# Predictions of a model fitted to DFT for known or invented materials

Hf8C5 (P-4m2); an ML model of the bands' velocities (r²SCAN, with PBEsol's spin-orbit correction); ħω_p (r²SCAN) 2.55 eV
tetragonal Al3Sc2La (P4/mmm, no. 123); ML-r2SCAN; ω_p 3.19 eV
rhombohedral Ba4CuSi6Ag3 (R-3m, no. 166); ML-r2SCAN; ω_p 2.73 eV
tetragonal SnPd2Y5 (I4/mcm, no. 140); ML-r2SCAN; ω_p 2.01 eV
cubic V6GeP (Pm-3, no. 200); ML-r2SCAN; ω_p 3.34 eV
hexagonal RhYGe (P-62m, no. 189); ML-r2SCAN; ω_p 3.85 eV
Zr3Ir2MnAl3 (P-62m); ML-r2SCAN; ω_p 2.70 eV
tetragonal RhMgSrSi2 (I-4m2, no. 119); ML-r2SCAN; ω_p 4.13 eV